Estimates for ideal, clean interfaces

compound  functional  W_sep [J/m²]
I4/mmm In(101) on Pm-3m SmRh(100)  estimated r2SCAN+rVV10  3